Note: every value here is a machine-learned estimate of the named method's result; none was calculated or measured. Some random noise has been added.

The surrogate DFT (r2SCAN) number for the relaxed work of separation (cost per unit area of detaching the film, with the impurity on the more favourable face) of a layer of CuAu (101) on a substrate of 4H-structured SiC (101̄0) with 7.3e14 S atoms per square centimetre sandwiched between them (remark: not checked against measurements) is about 0.4 J m⁻².
Question: For the Ca (111)/ScB₂ (101̄1) stack with Si at an areal density of 3.2 nm^-2 between the layers (remark: this method has passed no lab check, and failed one on pairs that react), what is the relaxed work of adhesion in surrogate r²SCAN+rVV10? Answer: about 2.06 J m⁻².
The surrogate DFT (r2SCAN) relaxed adhesion energy (work per area to split the interface, minimized over which surface keeps the impurity) for the Rh (111)/MoN (101̄1) interface after the addition of 3.9e14 atoms/cm² of Mn (remark: not checked against measurements) is 3.1 J m⁻².
Surrogate r²SCAN+rVV10 relaxed separation work for Ni (111) on Ta-terminated ε-TaN-structured TaN (0001) with C at an areal density of 2.9 nm^-2 between them (remark: this method has passed no lab check, and failed one on pairs that react): about 5.60 J m⁻².
For an interface holding C at 3/4 monolayer coverage between Au (001) and Pd₂Si (112̄1) (remark: this method has passed no lab check, and failed one on pairs that react), surrogate r²SCAN+rVV10 gives the work of separation as 1.5 J m⁻².
As for Cu (111) on MgF₂ (100) with a sheet density of 4.8e14 S atoms per cm² where the two meet (remark: not checked against measurements), the relaxed separation energy per unit area with surrogate DFT (r2SCAN) comes out at about 0.1 J m⁻².
Property: interfacial work of separation (both surfaces relaxed, impurity retained by the one that binds it more strongly); system: Nb (110) on GaN (101̄0) with O at 0.89 monolayer coverage between them (remark: not checked against measurements); surrogate DFT (r2SCAN) value: about 1.28 J m⁻².
Property: relaxed separation energy per unit area; system: Co (0001) bonded to Ti-terminated PbTiO₃ (100) with Zr at a coverage of 1/4 ML in between (remark: this method failed a lab check: a work of adhesion's change between two substrates); surrogate r²SCAN+rVV10 value: 2.7 J m⁻².
Note that the surrogate r²SCAN+rVV10 relaxed film-substrate work of separation for the Os (0001)/VB (111) junction incorporating 12.4 atoms/nm² of H (remark: this method has passed no lab check, and failed one on pairs that react) is about 2.7 J m⁻².
